These calculated values have been blurred a little, so none is exact

[approximate HSE06] bixbyite In2O3 (Ia-3), complex of a Hf-for-In substitution and a Ti-for-In substitution: pairing energy for neutral pair from neutral constituents (> 0 is attractive) = -0.25 eV
[approximate HSE06] alpha-quartz SiO2 (P3_221), complex of a Ge-for-Si substitution and the K interstitial: pairing energy for (Ge_Si-K_i)⁺ formed from Ge_Si⁰ + K_i⁺ (> 0 is attractive) = 0.54 eV
[approximate HSE06] wurtzite GaN, complex of a C-for-Ga substitution and a Ca-for-Ga substitution: pairing energy for neutral pair from neutral constituents (> 0 is attractive) = 4.18 eV
[approximate HSE06] baddeleyite (ZrO2), complex of a Cl-for-O substitution and interstitial O: pairing energy for (Cl_O-O_i)⁺ formed from Cl_O⁺ + O_i⁰ (> 0 is attractive) = 0.8 eV
[approximate HSE06] ordered Hf0.5Zr0.5O2 (Pc), complex of a Sc-for-Hf substitution and a Sc-for-Hf substitution, chemically ordered alloy: pairing energy for (Sc_Hf-Sc_Hf)⁰ formed from Sc_Hf⁰ + Sc_Hf⁰ (> 0 is attractive) = 1.21 eV
[approximate HSE06] beta-Si3N4 (P63/m), Mg on Si's site next to interstitial O (remark: Mg_Si–O_i(0) can rearrange into a lower defect; Mg_Si–O_i can rearrange into a lower defect): pairing energy for (Mg_Si-O_i)⁰ formed from Mg_Si⁰ + O_i⁰ (> 0 is attractive) = 1.75 eV
[approximate HSE06] alpha-Al2O3, complex of a C-for-Al substitution and a La-for-Al substitution (remark: C_Al–La_Al(-3) has rearranged away from the named sites; the host may rearrange around C_Al(-3)): pairing energy for (C_Al-La_Al)³⁻ formed from C_Al³⁻ + La_Al⁰ (> 0 is attractive) = 1.44 eV
[approximate HSE06] beta-Ga2O3, complex of a Ge-for-Ga substitution and a S-for-O substitution: pairing energy for E_F = E_v + E_g/2 (> 0 is attractive) = -0.09 eV
[approximate HSE06] HfSiO4 (I4_1/amd), complex of a La-for-Hf substitution and Si on the Hf site (remark: the host may rearrange around Si_Hf(+2)): pairing energy for (La_Hf-Si_Hf)²⁺ formed from La_Hf⁰ + Si_Hf²⁺ (> 0 is attractive) = 0.42 eV
[approximate HSE06] h-BN (P63/mmc), Al on B's site next to B on N's site (remark: B_N(+1) may not be converged): pairing energy for (Al_B-B_N)⁺ formed from Al_B⁰ + B_N⁺ (> 0 is attractive) = 2.08 eV
[approximate HSE06] CuAu-type In0.5Ga0.5As, complex of a Te-for-As substitution and an As vacancy defect, chemically ordered alloy: pairing energy for (Te_As-v_As)²⁺ formed from Te_As⁺ + v_As⁺ (> 0 is attractive) = -0.1 eV
[approximate HSE06] diamond cubic Si (Fd-3m), Au on Si's site next to Se on Si's site: pairing energy for (Au_Si-Se_Si)⁰ formed from Au_Si⁻ + Se_Si⁺ (> 0 is attractive) = 2.36 eV
[approximate HSE06] zinc-blende AlAs (F-43m), complex of a C-for-As substitution and a Si-for-Al substitution: pairing energy for E_F = E_v + E_g/2 (> 0 is attractive) = 0.36 eV
[approximate HSE06] HfO2 (Pca2_1), complex of a Sr-for-Hf substitution and an Y-for-Hf substitution (remark: the host may rearrange around Sr_Hf–Y_Hf(+1); the host may rearrange around Sr_Hf(+1)): pairing energy for (Sr_Hf-Y_Hf)⁺ formed from Sr_Hf⁺ + Y_Hf⁰ (> 0 is attractive) = 0.18 eV
[approximate HSE06] zinc-blende ZnS, complex of an Al-for-Zn substitution and an Al-for-Zn substitution: pairing energy for (Al_Zn-Al_Zn)²⁺ formed from Al_Zn⁺ + Al_Zn⁺ (> 0 is attractive) = -0.26 eV
[approximate HSE06] ZnTe (F-43m), P on Te's site next to interstitial H: pairing energy for n-type limit, E_F = E_c (> 0 is attractive) = -0.35 eV
[approximate HSE06] C (Fd-3m), complex of a Mg substitutional and a Mg substitutional (remark: Mg_C–Mg_C(+2) is lower with its parts further apart; Mg_C–Mg_C(+2) may not be converged; a lower state of Mg_C–Mg_C(+2) may be missing): pairing energy for p-type limit, E_F = E_v (> 0 is attractive) = 3.07 eV
[approximate HSE06] diamond-cubic Ge (Fd-3m), complex of an Al substitutional and the F interstitial: pairing energy for (Al_Ge-F_i)²⁻ formed from Al_Ge⁻ + F_i⁻ (> 0 is attractive) = 0.01 eV
[approximate HSE06] wurtzite AlN (P6_3mc), complex of a Si-for-Al substitution and a Ti-for-Al substitution: pairing energy for (Si_Al-Ti_Al)⁻ formed from Si_Al⁺ + Ti_Al⁻ + e⁻ (> 0 is attractive) = 1.07 eV
[approximate HSE06] 4H-SiC (P63mc), Ge on Si's site next to S on C's site: pairing energy for (Ge_Si-S_C)⁺ formed from Ge_Si⁰ + S_C⁺ (> 0 is attractive) = -0.12 eV
[approximate HSE06] cubic Y2O3 (Ia-3), Si on Y's site next to interstitial O (remark: some electrons of Si_Y(-2) may be the host's own): pairing energy for n-type limit, E_F = E_c (> 0 is attractive) = -1.08 eV
[approximate HSE06] 2H-WS2, complex of an O-for-S substitution and a Ta-for-W substitution: pairing energy for n-type limit, E_F = E_c (> 0 is attractive) = 0.12 eV
[approximate HSE06] wurtzite ZnO (P63mc), Cu on Zn's site next to Li on Zn's site (remark: Li_Zn probably holds its hole too weakly here): pairing energy for (Cu_Zn-Li_Zn)⁻ formed from Cu_Zn⁰ + Li_Zn⁻ (> 0 is attractive) = -0.13 eV
[approximate HSE06] periclase (MgO), complex of a F-for-O substitution and a Ti-for-Mg substitution: pairing energy for (F_O-Ti_Mg)⁺ formed from F_O⁺ + Ti_Mg⁰ (> 0 is attractive) = -0.12 eV